These calculated values have been blurred a little, so none is exact.

Approximate HSE06 puts the metastable (-/2-) thermodynamic transition level below the conduction band edge for the C-Hf pair (C(Si)–Hf(Si)) in α-quartz silicon dioxide (P3₂21) (remark: C_Si–Hf_Si(-2) can rearrange into a lower defect; C_Si–Hf_Si(-2) has rearranged away from the named sites; the host may rearrange around C_Si–Hf_Si(-2); C_Si–Hf_Si can rearrange into a lower defect) at 0.7 eV.
The value we adopt for the approximate HSE06 metastable (0/-) thermodynamic transition level below the conduction band edge of an arsenic–gallium divacancy (Va(As)–Va(Ga)) in zinc-blende gallium(III) arsenide is about 0.77 eV.
We report the approximate HSE06 metastable (3+/2+) thermodynamic transition level below the conduction band edge for Ge on Si's site next to a vacancy of N in beta-Si3N4 (P63/m) as about 5.68 eV.
The entry for Mg on Al's site next to a vacancy of Al in rhombohedral LaAlO3 (R-3c) (remark: the host may rearrange around Mg_Al–v_Al(0)) records the approximate HSE06 metastable donor ionization energy (+/0) as 5.1 eV.
Checked the approximate HSE06 metastable (3-/4-) thermodynamic transition level below the conduction band edge for a beryllium–oxygen divacancy (Va(Be)–Va(O)) in wurtzite beryllia (P6₃mc) (remark: v_Be–v_O(-4) is lower with its parts further apart; v_Be–v_O(-4) may not be converged) and got 0.2 eV.
Based on approximate HSE06, the metastable (-/2-) thermodynamic transition level below the conduction band edge for the Ca-Lu pair (Ca(Hf)–Lu(Hf)) in m-hafnium dioxide (remark: the host may rearrange around Ca_Hf–Lu_Hf(-1)) is estimated at about 3.71 eV.
Based on approximate HSE06, the metastable (0/-) thermodynamic transition level below the conduction band edge for the Al-N pair (Al(Zr)–N(O)) in monoclinic zirconium oxide (P2₁/c) (remark: the host may rearrange around Al_Zr–N_O(0)) is estimated at 1.74 eV.
The metastable (7+/6+) thermodynamic transition level below the conduction band edge obtained with approximate HSE06 for C on O's site next to interstitial Li in monoclinic HfO2 (P21/c) (remark: the host may rearrange around C_O–Li_i(+7); C_O–Li_i(+7) may not be converged) is 3.36 eV.
The approximate HSE06 result for the metastable (0/-) thermodynamic transition level below the conduction band edge of N on O's site next to a vacancy of Y in cubic Y2O3 (Ia-3) is about 2.03 eV.
The value we adopt for the approximate HSE06 metastable (0/-) thermodynamic transition level below the conduction band edge of the Y-H pair (Y(Al)–Hᵢ) in corundum (aluminium oxide) is about 3.83 eV.
Based on approximate HSE06, the metastable (2-/3-) thermodynamic transition level below the conduction band edge for the Mg-Sc pair (Mg(Hf)–Sc(Hf)) in monoclinic hafnium dioxide (P2₁/c) is estimated at about 3.71 eV.
This section concerns the Ga-Na pair (Ga(Sn)–Na(Sn)) in tetragonal stannous oxide, whose metastable (0/-) thermodynamic transition level below the conduction band edge in approximate HSE06 is 0.3 eV.
The metastable (2+/+) thermodynamic transition level below the conduction band edge for the S-O pair (S(O)–Oᵢ) in monoclinic gallia (remark: S_O–O_i(+2) has rearranged away from the named sites), according to approximate HSE06, is about 2.1 eV.
When the C-Fe pair (C(N)–Fe(Ga)) in wurtzite gallium(III) nitride is treated with approximate HSE06, the metastable donor ionization energy (+/0) is about 2.45 eV.
Using approximate HSE06, we find that the metastable (-/2-) thermodynamic transition level below the conduction band edge for the H-H pair (Hᵢ–Hᵢ) in sinoite (disilicon dinitride oxide) (remark: the host may rearrange around H_i–H_i(-2)) is 3.4 eV.
